# Predictions of a model fitted to DFT for known or invented materials (not calculations)

formula; space group; system; method; remark; result
largely disordered LuTi on amorphous HfO2 with 7 O/nm² between them; -; -; ML-r2SCAN; "a learned potential made the glass; this method failed a lab check"; effective work function 3.35 eV
Pt3Sn(111)/AlF3(10−10) (rhombohedral trifluoride structure) stack; -; -; ML-r²SCAN+rVV10 with HSE06 band edges; -; electron barrier 2.71 eV
SiGe (Ge fraction 0.25)–SiGe (Ge fraction 0.875) heterointerface on a (001) Si substrate; -; -; ML-HSE06 + SOC; this method failed a lab check; hole barrier from the first layer into the second -0.66 eV
Bi2Ca6O15Y4; P21/c; Ca and Bi on each other's sites, charge: 0; ML-r2SCAN; -; energy to exchange two nearby atoms 0.21 eV